Machine-learning estimates for possibly hypothetical materials (not simulated directly):

Ba₀.₅Sr₀.₅Hf₀.₅Ti₀.₅O₃/La₀.₅Y₀.₅Ga₀.₂₅Sc₀.₇₅O₃ heterojunction, strained to LaAl₀.₅Sc₀.₅O₃ (001) / an ML model of a dielectric-dependent hybrid + SOC (remark: this method failed a lab check) / valence band offset (Ba₀.₅Sr₀.₅Hf₀.₅Ti₀.₅O₃ relative to La₀.₅Y₀.₅Ga₀.₂₅Sc₀.₇₅O₃) -0.10 eV
ZrTiZnIn (P4mm), (001) face / ML-PBEsol / surface energy σ 1.68 J/m²
Cs₃SbO₄ (Pmmn), (021) face, from the bulk band edges / ML-r2SCAN / E_vac − E_VBM 4.11 eV
CdTe(110) covered by Ba / ML-r2SCAN / interfacial energy -3.66 J/m²
Fm-3m LiCl(100) deposited on Pmn2₁ Cu₂CdSiS₄(010) / ML-r²SCAN+rVV10 (remark: this method failed a lab check) / W_sep 0.28 J/m²
P63/mmc Ru(0001) on P-4m2 Si3Ge(210) [diamond structure (310)] / ML-r²SCAN+rVV10 with HSE06 band edges (remark: this method failed a lab check) / n-SBH 0.42 eV
Cu host with Ba solute at T = 650 K / ML-r2SCAN / free energy of solute segregation to grain boundaries -2.30 eV
Ni₂Rh₂Ir (P-3) / ML-r2SCAN / plasma energy ħω_p 4.87 eV
Pb(111) contact to 1L arsenene / ML-r²SCAN+rVV10 / work per unit area to rigidly separate the interface 0.41 J/m²
Sr₃Tl₅ (Cmcm) / ML-r2SCAN / modulus of rigidity (G) 15.6 GPa
LaAgSb₂ (P4/nmm) / ML-r2SCAN / bulk resistivity at room temperature 28.6 μΩ cm
Pnma IrSi(010) deposited on P6₃/m Si₃N₄(10-10) / ML-r²SCAN+rVV10 (remark: this method failed a lab check) / W_sep 2.75 J/m²
Hf₂ScAl₄Mo (Pm-3m) / ML-r2SCAN / plasma energy ħω_p 4.38 eV
TbNi₆Sn₄ (P-6m2) / ML-r2SCAN / E_f -0.26 eV per atom
Cu₃₂NiPd₇Pt₁₆ (C2), (001) face / ML-r2SCAN / work function φ 5.08 eV
AlₓGa₁₋ₓAs (x = 0.8125)/In₀.₀₆₂₅Al₀.₉₃₇₅As₀.₆₂₅P₀.₃₇₅ heterojunction, strained to GaAs (001) / ML-HSE06 + SOC (remark: this method failed a lab check) / conduction band offset (In₀.₀₆₂₅Al₀.₉₃₇₅As₀.₆₂₅P₀.₃₇₅ relative to Al₀.₈₁₂₅Ga₀.₁₈₇₅As) -0.22 eV